Approximate values from a learned model for known or invented materials.

Crystal; Space group; Theory; Interband ε2 (3 eV)
Co8Rh; I4/mmm; ML-r2SCAN; 15.7
YCr₂Hf₄; I4/mmm; ML-r2SCAN; 14.4